# Values estimated by a neural network for real and hypothetical materials (not first-principles results)

We ran ML-r2SCAN+rVV10 on the Cd(0001)/ZrO2(001) (baddeleyite type) interface (remark: this method failed a lab check) and found that its reversible work per unit area to separate the interface into two free surfaces is 0.6 J/m².

When the CuPd(110)/scheelite-type CaWO4(001) interface is calculated with ML-r2SCAN+rVV10 with HSE06 band edges, the barrier height ΦBn is 1.5 eV.

When a solid solution of selenium in nickel at a temperature of 700 K is calculated with ML-r2SCAN meta-GGA, the free energy change per solute atom on segregation from the bulk to grain boundaries is -0.9 eV.

When fcc Cu(111)/La2Se3(0001) (P-3m1) is calculated with ML-r2SCAN+rVV10 with HSE06 band edges (remark: this method failed a lab check), the barrier height ΦBn is 0.4 eV.

We ran ML-r2SCAN with HSE06 band edges on the CaSi/Ge(111) interface (remark: this method failed a lab check) and found that its barrier height ΦBn is 0.6 eV.

We ran ML-r2SCAN meta-GGA on Al2RhGe2 (P4/mbm) and found that its shear modulus G is 36 GPa.

When a solid solution of niobium in ruthenium at a temperature of 400 K is calculated with ML-r2SCAN meta-GGA, the free energy change per solute atom on segregation from the bulk to grain boundaries is -0.3 eV.

When Ho2SiO5 (100) (Cmcm) (from the bulk band edges) is calculated with ML-r2SCAN meta-GGA (remark: 4f levels left out), the E_vac − E_VBM is 6.0 eV.

When Sr2IrCu (R3m) is calculated with ML-PBEsol + SOC, the intrinsic resistivity at 300 K is 19 μΩ-cm.

We ran ML-HSE06 hybrid DFT on InTa6S8 (P-3) and found that its estimated E_gap is 0.0 eV.

We ran ML-r2SCAN meta-GGA on Pb3SeF4 (P21/m) and found that its hole effective mass is 1.1 mₑ.

When a neutral F vacancy in KCuF3 (P4/mbm) (F-rich) is calculated with ML-r2SCAN meta-GGA, the defect formation enthalpy ΔHf is 3.8 eV.

We ran ML-r2SCAN meta-GGA on PdMg on amorphous SiO2 (remark: a learned potential made the glass; this method failed a lab check) and found that its effective work function is 3.5 eV.

When the Al vacancy in Sr2BiAlO6 (P21/c) is calculated with ML-r2SCAN with HSE06 band edges (remark: further charges may be stable), the (0/+1) donor level above the valence band is 1.3 eV.

When amorphous Ge18Se74Te8 is calculated with ML-r2SCAN with HSE06's shift (remark: a learned potential made the glass; this method failed a lab check), the estimated Tauc gap is 1.5 eV.

When LaIrSn3 (211) (Pbcm) is calculated with ML-r2SCAN meta-GGA, the surface energy is 0.9 J/m².

When AgPdAuF6 (P42nm) is calculated with ML-HSE06 hybrid DFT, the estimated E_gap is 1.0 eV.

We ran ML-r2SCAN meta-GGA on the LaPd5/GaP(110) interface and found that its interface energy is -0.1 J/m².

We ran ML-r2SCAN+rVV10 on Sr2ZnAsN (100) (P4/mmm) and found that its surface energy is 0.9 J/m².

When LiCa5Mg12AgPd15 (P3m1) is calculated with ML-r2SCAN meta-GGA, the intrinsic resistivity at 300 K is 9 μΩ-cm.

When β-Al1.5In0.5O3/β-AlGaO3 on β-Al0.5Ga1.5O3(010) is calculated with an ML model of a dielectric-dependent hybrid + SOC (remark: this method failed a lab check), the conduction band step from β-Al1.5In0.5O3 to β-AlGaO3 is 0.4 eV.

When a substitutional Mg impurity at the Y site in YSc3O6 (Ia-3) is calculated with ML-DD-RSH-CAM (remark: further charges may be stable), the (0/+1) donor level above the valence band is 1.5 eV.

When a solid solution of scandium in titanium at a temperature of 700 K is calculated with ML-r2SCAN meta-GGA, the free energy change per solute atom on segregation from the bulk to grain boundaries is -0.1 eV.

We ran ML-r2SCAN+rVV10 with HSE06 band edges on monolayer PdS2 on graphite (remark: this method failed a lab check) and found that its barrier height ΦBn is 0.7 eV.

We ran ML-r2SCAN with HSE06's shift on amorphous Si69Zr16Na15 oxide (remark: a learned potential made the glass; this method failed a lab check) and found that its estimated Tauc gap is 6.0 eV.

When Ag4Al (001) (I4/m) is calculated with ML-r2SCAN meta-GGA, the work function is 4.3 eV.

We ran ML-r2SCAN meta-GGA on Ca2CuTaO6 (P21/c) and found that its average lattice thermal conductivity κL at room temperature without isotope scattering (Boltzmann transport equation, r2SCAN) is 6 W/m-K.

When K2UO2Br4 (P2221) (at 300 K) is calculated with ML-r2SCAN+rVV10, the lattice thermal conductivity without isotope scattering is 0.4 W/m-K.

We ran ML-r2SCAN meta-GGA on Rb2Ca3MoIN7 (I-42m) and found that its bulk modulus is 56 GPa.

We ran ML-r2SCAN meta-GGA on Ba4Mn7Zn21Pd3 (P-4m2) and found that its intrinsic resistivity at 300 K is 82 μΩ-cm.

When a native S interstitial in AgZnPS4 (I-42d) is calculated with ML-HSE06 hybrid DFT (remark: further charges may be stable), the (0/+1) donor level above the valence band is 0.5 eV.

We ran ML-r2SCAN+rVV10 on a two-layer PbAs2Se4 slab (remark: this method failed a lab check) and found that its energy per unit area required to separate the layers is 0.32 J/m².